## Hf$_3$Si gate electrode on a-Al$_2$O$_3$, with 2 O/nm² at the interface
ML-r²SCAN results
remark: a learned potential made the glass
work of separation W$_{sep}$ without relaxation: 3.06 J m-2

## largely disordered Zr gate electrode on a-Al$_2$O$_3$, with 7 O/nm² at the interface
ML-r²SCAN results
remark: a learned potential made the glass
work of separation W$_{sep}$ without relaxation: 2.60 J m-2

## largely disordered VZr gate electrode on a-HfO$_2$, with 4.5 O/nm² at the interface
ML-r²SCAN results
remark: a learned potential made the glass
work of separation W$_{sep}$ without relaxation: 3.61 J m-2

## Mo$_3$Ti gate electrode on a-Al$_2$O$_3$, with 4.5 O/nm² at the interface
ML-r²SCAN results
remark: a learned potential made the glass
work of separation W$_{sep}$ without relaxation: 2.30 J m-2

## Au$_3$Sr gate electrode on a-HfSiO$_4$
ML-r²SCAN results
remark: a learned potential made the glass
work of separation W$_{sep}$ without relaxation: 1.33 J m-2

## ScY gate electrode on a-HfO$_2$, with 4.5 O/nm² at the interface
ML-r²SCAN results
remark: a learned potential made the glass
work of separation W$_{sep}$ without relaxation: 4.11 J m-2

## crystalline CuIr gate electrode on a-HfO$_2$, with 2 O/nm² at the interface
ML-r²SCAN results
remark: a learned potential made the glass
work of separation W$_{sep}$ without relaxation: 1.77 J m-2

## crystalline AlN gate electrode on a-ZrO$_2$
ML-r²SCAN results
remark: a learned potential made the glass
work of separation W$_{sep}$ without relaxation: 3.13 J m-2